According to ML-r2SCAN+rVV10, Fe(110)/Ta-ended TaB2(0001) (remark: this method failed a lab check) has an interface separation energy of 5.37 J/m^2.
At the ML-r2SCAN level, ScLaSr2O5 (P1) shows a compression modulus of 107 GPa.
According to ML-r2SCAN, amorphous Sn54Ga27S19 oxide (remark: a learned potential made the glass) has a static dielectric constant of 11.5.
At the ML-r2SCAN level, Au7Pt12CdZn3Ca24 (R-3m) shows a predicted energy band gap of 0.00 eV.
According to ML-r2SCAN+rVV10, Pb2CdI6 (P-31m) has a compression modulus of 15.3 GPa.
At the ML-r2SCAN level, non-crystalline La2O3-SiO2-ZrO2-HfO2 (29.9 mol% La2O3, 24.7 mol% ZrO2 and 14.3 mol% HfO2, balance SiO2) (remark: a learned potential made the glass) shows a static dielectric constant of 18.7.
According to ML-r2SCAN+rVV10, the (001) facet of RbHoC2O6 (C2/c) (remark: 4f levels left out) has an ionization potential of 6.38 eV.
According to ML-r2SCAN, ordered Zr0.5Hf0.5C (R-3m) has a plasma energy ħω_p of 3.53 eV.
At the ML-r2SCAN+rVV10 level, a trigonal Mg3Nb6O11(01-12)/hexagonal Cr2AlC(0001) stack (remark: this method failed a lab check) shows a work of separation per unit area of 2.95 J/m^2.
According to ML-r2SCAN+rVV10, a neutral Zr-site vacancy in ZrPdTa4 (P4/mmm) (at the Zr-rich extreme) has an E_f of 3.37 eV.
At the ML-r2SCAN level, Sc4SiPTe2 (P2/m) shows a plasma energy ħω_p of 3.33 eV.
At the ML-r2SCAN+rVV10 level, a cubic ZrN(100)/rhombohedral KLaTe2(10-14) stack (remark: this method failed a lab check) shows a work of separation per unit area of 0.80 J/m^2.
According to ML-r2SCAN+rVV10, AgDy2RbSe4 (Cmcm) has an effective mass of a hole (m*_h) of 0.62 m0.
At the ML-r2SCAN+rVV10 level, non-crystalline Sr0.73Si0.27O0.69N0.39 (remark: a learned potential made the glass) shows an elastic modulus of 66 GPa.
At the ML-HSE06 level, S substituting for O in Hf2ON2 (I4/mmm) (remark: further charges may be stable) shows an ε(+/0) − E_v of 0.07 eV.
At the ML-r2SCAN+rVV10 level, Sm5SbS4 (I4/mmm) shows a formation energy per atom of -2.13 eV/atom.